At the ML-r2SCAN+rVV10 level, monoclinic Ga<sub>2</sub>S<sub>3</sub>Sb in P2<sub>1</sub>/m, No. 11 (at T = 300 K) shows a lattice thermal conductivity κ<sub>l</sub> in the absence of isotopic disorder of 4.4 W/m·K. At the ML-r2SCAN+rVV10 level, B<sub>4</sub>C(010) with a CdTe(100) overlayer (remark: this method failed a lab check) shows an ideal work of separation (W<sub>sep</sub>) of 1.92 J/m2. According to ML-r2SCAN with HSE06's shift, non-crystalline 27.6Nb<sub>2</sub>O<sub>5</sub>·37.2MgO·24.8ZrO<sub>2</sub>·10.3Y<sub>2</sub>O<sub>3</sub> (remark: a learned potential made the glass; this method failed a lab check) has a predicted Tauc gap of 4.48 eV. According to an ML model of a dielectric-dependent hybrid+SOC, the KNbO<sub>3</sub>/PbZrO<sub>3</sub> interface, strained to BaSnO<sub>3</sub> (001) (remark: this method failed a lab check) has a valence-band edge of KNbO<sub>3</sub> above that of PbZrO<sub>3</sub> of -0.47 eV.